A fitted model's guesses for materials that may not exist:

The (20-1) surface of NaTi5Te8 (space group C2/m) was studied in ML-r²SCAN, where its adsorption energy of OH by r2SCAN equals -1.03 eV. A (101) slab of Sr$_{2}$RhAgC (space group P4/mmm) was studied in ML-RPBE, where its adsorption energy of CO by RPBE equals -1.35 eV. A (011) slab of Zr$_{12}$Ta$_{2}$VN$_{15}$ (space group P2$_{1}$/m) was studied in an ML model of the study of adsorption in HSE06 (starting from r2SCAN's structures), where its adsorption energy of OH by HSE06 equals -1.99 eV. Within ML-RPBE, a (21-31) slab of Ho$_{3}$Pt$_{2}$ (space group R-3) is found to have an adsorption energy of H by RPBE of -0.76 eV. A (101) slab of CaCu$_{3}$Sn$_{2}$ (space group Pnma) was studied in an ML model of the study of adsorption in HSE06 (starting from r2SCAN's structures), where its adsorption energy of H by HSE06 equals -0.38 eV. The (10-10) surface of MnAg4Y (space group P63mc) was studied in ML-r²SCAN, where its adsorption energy of H by r2SCAN equals -0.57 eV. A (001) slab of Cu$_{2}$MgSnSe$_{4}$ (space group P-42m) was studied in ML-RPBE, where its adsorption energy of OH by RPBE equals 1.28 eV. A (0001) slab of Th$_{4}$C$_{2}$O (space group R-3m) was studied in ML-r²SCAN, where its adsorption energy of NH2 by r2SCAN equals -1.86 eV. A (100) slab of CoZn$_{4}$ (space group P2$_{1}$3) was studied in an ML model of the study of adsorption in HSE06+D4 (starting from r2SCAN's structures), where its adsorption energy of CO by HSE06+D4 equals -1.91 eV. A (11-20) slab of ErLu$_{2}$Fe$_{9}$ (space group R-3m) was studied in an ML model of the study of adsorption in HSE06 (starting from r2SCAN's structures), where its adsorption energy of H by HSE06 equals -0.93 eV. The (015) surface of Cd3GaSbSe2S (space group Pmm2) was studied in an ML model of the study of adsorption in HSE06+D4 (starting from r2SCAN's structures), where its adsorption energy of S by HSE06+D4 equals 0.13 eV. A (10-14) slab of TiMoC$_{2}$ (space group R-3m) was studied in an ML model of the study of adsorption in HSE06 (starting from r2SCAN's structures), where its adsorption energy of H by HSE06 equals -0.06 eV. Within ML-r²SCAN, a (100) slab of PdBi$_{4}$ (space group P4/mmm) is found to have an adsorption energy of H by r2SCAN of 0.42 eV. Within an ML model of the study of adsorption in HSE06+D4 (starting from r2SCAN+rVV10's structures), a (010) slab of MgZn$_{2}$Te$_{3}$ (space group Cc) is found to have an adsorption energy of O by HSE06+D4 of 1.28 eV. Within an ML model of the study of adsorption in HSE06+D4 (starting from r2SCAN's structures), a (010) slab of Ge$_{2}$Sn$_{3}$O$_{10}$ (space group Cmm2) is found to have an adsorption energy of OH by HSE06+D4 of 1.42 eV. A (001) slab of MgZn$_{3}$Sb$_{2}$N$_{6}$ (space group P2$_{1}$) was studied in ML-r²SCAN, where its adsorption energy of H by r2SCAN equals -1.11 eV. A (001) slab of AlTi$_{4}$Te$_{8}$ (space group C2/m) was studied in ML-r²SCAN, where its adsorption energy of H by r2SCAN equals -0.22 eV. The (301) surface of MgZn3S4 (space group I4/mmm) was studied in an ML model of the study of adsorption in HSE06+D4 (starting from r2SCAN's structures), where its adsorption energy of HCOO by HSE06+D4 equals -0.59 eV. Within ML-RPBE, a (10-10) slab of Nb$_{2}$ZnC (space group P6$_{3}$/mmc) is found to have an adsorption energy of N by RPBE of -1.46 eV. The (100) surface of Ba6MnO8 (space group Fm-3m) was studied in ML-RPBE, where its adsorption energy of H by RPBE equals -1.01 eV. A (001) slab of PoNiTi (space group Pnma) was studied in an ML model of the study of adsorption in HSE06 (starting from r2SCAN's structures), where its adsorption energy of C by HSE06 equals 3.18 eV. A (213) slab of SrRu$_{2}$Si$_{2}$ (space group I4/mmm) was studied in ML-RPBE, where its adsorption energy of C by RPBE equals 2.18 eV. Within ML-r²SCAN, a (110) slab of CoOs (space group Pm-3m) is found to have an adsorption energy of C by r2SCAN of 1.29 eV. Within an ML model of the study of adsorption in HSE06 (starting from r2SCAN's structures), the (100) surface of MgBeSi2P4 (space group I-4) is found to have an adsorption energy of O by HSE06 of -1.50 eV.